Surrogate-model predictions for known or invented materials

Calculations on SmSF(001) on a tetragonal PbTiO$_{3}$(100) substrate, coincidence cell 2 with ML-r2SCAN+rVV10 yield a shortest distance across of 2.45 Å. Calculations on BaGeF$_{6}$(01$\bar{1}$2) on a Sc$_{2}$O$_{3}$(110) substrate with ML-r2SCAN+rVV10 yield a shortest distance across of 2.12 Å. With ML-r2SCAN+rVV10, we obtain for Cmcm CrB(010) on Fd-3m Ge(100) a shortest distance across of 2.29 Å. With ML-r2SCAN+rVV10, we obtain for YSF(0001) on a BeS(110) substrate a shortest distance across of 1.56 Å.